Compound	Space group	Case	Functional	Remark	ε(+/0) − E_v [eV]
Cu2HgIn2S5	Cm, monoclinic	Hf atom occupying an In lattice site (Hf_{In})	ML-r2SCAN with HSE06 band edges	further charges may be stable	0.73